Approximate values from a learned model for possibly hypothetical materials (not simulated directly)

Compound  Space group  Functional  Mean linear thermal expansion coefficient at 300 K from r2SCAN [10⁻⁶/K]
In2SnO5  I41/amd  ML-r2SCAN, quasi-harmonic to first order  5.9